Estimates, from a fitted model

Columns: ML-estimated shear modulus [GPa]; ML-estimated Debye temperature Θ_D [kelvin]; ML-estimated thermal conductivity [W/(m K)]
AgMnF3: 23.3 294 1.72
Ta0.95Mo0.05C0.98: 217 590 41.8
Gd2SnB2: 65 337 13.3
Si2Ru: 114 600 16.8
Y2Ni15B9: 98 515 20.1
SmAl1.05Ge0.9216Te0.0384: 54 378 2.52
CoSc2BaO5: 69 449 2.46
Ru2O3 (ruthenium sesquioxide): 95 533 26.0
Co6DyGe6: 96 462 16.0
Co2ZrO4: 60 476 3.54
Co3Se: 45.1 321 3.94
Y0.9Ca0.1AlS3: 33.6 364 1.49
La3AsH6PbSO14: 28.1 332 1.05
Ca3P2: 25.8 364 3.87
CoCrPt: 105 382 21.6
Nd2Ce3: 14.7 142 7.4
SrH2O2: 19.6 337 8.1
N3.88O0.12H4: 5.8 308 3.41
EuAs2F12: 11.2 218 1.67
Nb3PtC: 102 331 13.9
CoCl (cobalt monochloride): 14.3 216 3.85
Au2Zr: 45.9 223 10.0
Sc2Ba: 14.3 194 5.2
WCs2Cl8: 5.5 125 0.61
V2Ce: 19.3 184 10.1
In2Si: 17.2 196 33.8
In3K3Ge7Se20: 12.1 178 0.68
Sc2C3: 91 733 9.7
Zr3Sr5Se4O19: 34.8 346 1.54
SnNi2O4: 74 494 11.1
Ce0.3Zr0.7: 21.7 190 8.4
Mg2C (dimagnesium carbide): 88 795 20.3